Predictions of a model fitted to DFT (not calculations)

At the ML-r2SCAN+U level, the (010) surface of Bi2O(SO4)2 (Cmce) shows a valence band maximum below the vacuum level of 8.04 eV. At the ML-r2SCAN with hybrid band edges level, the Nb2Ti2O9/Ge interface (remark: a learned potential made the glass; this method failed a lab check) shows a ΔEc (Nb2Ti2O9 relative to Ge) of 1.08 eV. At the ML-r2SCAN+rVV10 with HSE06 band edges level, Cu(111) bonded to AlF3(10−10) (rhombohedral trifluoride structure) shows a ΦBn of 2.50 eV. According to ML-r2SCAN meta-GGA, monoclinic MgZnW2O8 (No. 15) has an electronic part of the relative permittivity (εel) of 4.46. According to ML-HSE06 + SOC, Al0.625Ga0.375Sb/In0.125Ga0.875Sb on ZnTe(001) (remark: this method failed a lab check) has a conduction band step from Al0.625Ga0.375Sb to In0.125Ga0.875Sb of -0.47 eV. According to ML-r2SCAN+rVV10, amorphous Al55Cr45 oxide (remark: a learned potential made the glass) has a modulus of elasticity of 86 GPa. According to an ML model of the study of adsorption in HSE06+D4 (starting from r2SCAN's structures), the (10-14) surface of BaCaO2 (R-3m) has an energy of adsorption of fluorine from D4-corrected HSE06 of 0.45 eV. At the ML-r2SCAN meta-GGA level, B and Ni on each other's sites in LaNi2B2N (I4/mmm) (charge: 0) shows a swap energy ΔE_swap for two nearby atoms of 2.23 eV. According to ML-r2SCAN meta-GGA, rhombohedral Pt6HfF12 (No. 148) (remark: without LO-TO splitting) has a maximum zone-center phonon frequency (no LO-TO splitting) of 619 cm-1. According to ML-r2SCAN+rVV10, monoclinic CsSrScSeO6 (No. 9) has a lattice contribution to the thermal conductivity at 300 K (directional average, single isotope per element, r2SCAN + BTE) of 3.19 W/mK. At the ML-r2SCAN+U level, the monoclinic Ba16Ta7Ti8SbO48 (102) surface (No. 4) shows a surface energy γ of 1.14 J m⁻². According to ML-r2SCAN meta-GGA, tetragonal SrLaScO4 (No. 107) has an effective mass of electrons of 0.75 m_e.